Estimates, from a fitted model

Columns: ML-estimated band gap [eV]; ML-estimated shear modulus [GPa]
RbGdGeS4: 3.37 14.7
BaHoCuTe3: 1.32 20.7
Na2BiCl5O20: 4.75 12.8
GaAsS4: 2.78 13.8
Lu0.59Yb0.41VO4: 3.62 56
Zn0.81Ca0.19O: 3.51 36.9
Pd(ClO3)2: 2.38 9.0
SnZr0.43Ti0.57S3: 0.97 20.4
Na0.2Li0.8F: 12.05 40.9
InSb0.4P0.6: 0.60 28.0
Fe2O4Si0.9V0.1: 2.90 49.7
PRu0.8Co0.2S: 0.84 109
Hg1.6Cd0.4GeSiP4: 1.56 40.6
Si(ZnS2)2: 3.70 28.1
GeC: 2.58 164
Ba0.9Sr0.1CeO3: 3.99 54